Properties predicted by machine learning for real and hypothetical materials.

ML-r2SCAN+rVV10 with HSE06 band edges run on monolayer ZrS3 on HfN(100) (remark: this method failed a lab check) finished: n-type SBH = 0.1 eV
ML-r2SCAN+U+rVV10 run on Ti4CoMoWO12 (#2) (remark: without LO-TO splitting) finished: highest phonon wavenumber at q = 0 (without LO–TO splitting) = 736 cm-1
ML-r2SCAN+rVV10 run on K2BiAs(001) (#14) finished: ionization potential = 2.4 eV
ML-DFT (r2SCAN) run on CaAsO2I (#1) finished: CBM effective mass = 1.2 m0
ML-DFT (r2SCAN) run on Cd3ZnTe4(001) (#121) finished: ionization potential = 5.4 eV
ML-DFT (r2SCAN) run on Fe6PtInN (I-4m2) finished: free-carrier plasma frequency = 3.1 eV
ML-r2SCAN+rVV10 run on SmAgSe2(001) (#113) finished: specific surface energy = 0.6 J m-2
ML-r2SCAN+rVV10 with HSE06 band edges run on monoclinic Ga2O3(100)/Ge2As2Te5(0001) heterojunction finished: band offset VBM(film) − VBM(substrate) = -3.1 eV
ML-r2SCAN+rVV10 run on AgZn2MnS4 (#47) finished: E_f = -0.7 eV atom⁻¹
ML-DFT (r2SCAN) run on MgZrGa2 (P4/mmm) (remark: without LO-TO splitting) finished: highest phonon wavenumber at q = 0 (without LO–TO splitting) = 273 cm-1
ML-DFT (r2SCAN) run on RhSn2/AlGaN2(10-10) interface finished: areal energy density of the interface = 1.9 J m-2
ML-DFT (r2SCAN) run on Mg2AsN3(100) (#44) finished: ionization potential = 4.7 eV
ML-r2SCAN+rVV10 run on CuZn(110) on top of WSi2(110) (remark: this method failed a lab check) finished: reversible work per unit area to separate the interface into two free surfaces = 3.1 J m-2
ML-r2SCAN+rVV10 run on SrInGa4 (#216) finished: E_f = -0.2 eV atom⁻¹
ML-r2SCAN+rVV10 run on CuPd(110) on RuSi(110) (caesium chloride structure) (remark: this method failed a lab check) finished: reversible work per unit area to separate the interface into two free surfaces = 3.7 J m-2
ML-hybrid DFT (HSE06) run on TaO3 (tantalum trioxide) (#113) finished: ε_inf = 4.7
ML-r2SCAN+D3 run on amorphous As24Ge21Ga10S45 (remark: a learned potential made the glass) finished: estimated energy gap excluding band tails = 1.7 eV
ML-r2SCAN+rVV10 run on YF3 (Pnma), (011) surface finished: specific surface energy = 0.9 J m-2
ML-DFT (r2SCAN) run on V3SiN(111) (#63) finished: E_vac − E_F = 4.2 eV
ML-r2SCAN+rVV10 with HSE06 band edges run on GaP(110)/MoSe2(0001) heterojunction finished: band offset VBM(film) − VBM(substrate) = -0.4 eV
ML-r2SCAN+rVV10 run on ZrAl2 (zirconium dialuminide) (#191), (11-20) surface finished: E_vac − E_F = 4.5 eV
ML-r2SCAN with hybrid band edges run on 4H-SiC with an a-Hf0.7Ti0.3O1.45N0.36 overlayer (remark: a learned potential made the glass; this method failed a lab check) finished: band offset CBM(insulator) − CBM(semiconductor) = -0.2 eV
ML-r2SCAN+rVV10 run on CsCuNpS3 (#63) finished: hole effective mass m_h* = 2.9 m0
ML-DFT (r2SCAN) run on Ca7In2O10 (P-1) finished: hole effective mass m_h* = 4 m0